Estimates, from a fitted model

Columns: ML-estimated volume per atom [Å³]; ML-estimated Debye temperature θ_D [K]; ML-estimated thermal conductivity [W/(cm K)]
Ca1 O9 Sr3 Te2 13.94 420 0.0156
H12 Na2 O9 Ti1 9.11 420 0.0149
S12 Sn3 Sr5 26.1 250 0.0126
H2 La1 Na1 O9 Se2 13.17 340 0.0147
VAsBO6 11.43 470 0.053
Ir2 La2 O7 12.71 390 0.0316
Au1 P1 Rb2 31.0 140 0.0099
As10 Eu1 Si7 22.3 280 0.0335
Ag1 Br2 Rb1 31.4 140 0.0051
C13H13Se 10.06 260 0.0283
Co1 Nb2 S4 16.79 370 0.0311
As1 O9 P2 Sr1 Zn1 12.63 430 0.0156
Ge4 I6 S1 33.3 140 0.0058
Sm7VRu8O4 17.06 260 0.0405
Al0.95In0.05AgTeS 25.1 210 0.0065
P2 Y1 20.0 410 0.0345